Machine-learning estimates, not calculations

Task: estimate the surrogate HSE06 result for substitutional C on the N sublattice next to a Re atom occupying a Si site in β-Si3N4 (remark: shallow levels aren't counted).
Answer: energy of the +2/+1 transition above the valence band top 0.13 eV

Q: What does ML-estimated HSE06 give for Ti on Ga's site next to a vacancy of In in InGaZnO4 (P2/m) (an ordered alloy)?
A: The binding energy for all-neutral constituents is 1.95 eV.

Task: estimate the surrogate HSE06 result for substitutional Sn on the Ce sublattice next to an Y atom occupying a Ce site in ceria (CeO2) (Fm-3m).
Answer: binding energy (positive if they attract) (Sn_Ce(0) + Y_Ce(+1) → Sn_Ce–Y_Ce(+1)) 0.54 eV

Q: What does ML-HSE06 give for one Si atom in place of a host O atom paired with Fe at an interstitial site at nearest-neighbour distance in monoclinic ZrO2 (remark: shallow levels aren't counted)?
A: The transition level above valence band (+5/+4) is 2.41 eV.